# Learned estimates of DFT results for known or invented materials (not first-principles results)

Task: estimate the ML-DFT (r2SCAN) result for GdBNi (space group P4/nmm).
Answer: bulk modulus 96 GPa

Task: estimate the ML-DFT (PBEsol) result for Ga₄NbY (space group P6/mmm).
Answer: bulk modulus 108 GPa

Task: estimate the ML-DFT (r2SCAN) result for Y₂Fe₂GaGe₂Ti (space group Amm2).
Answer: bulk modulus 98 GPa

Q: What does ML-r2SCAN+rVV10 give for Te₂AsPS₉ (space group P2/c)?
A: The bulk modulus is 17.4 GPa.